Estimates, from a fitted model

We note that Nb₂TlB has an ML-estimated Young's modulus of 210 GPa.
We note that Sm2SrAl2S7 has an ML-estimated Young's modulus of 65 GPa.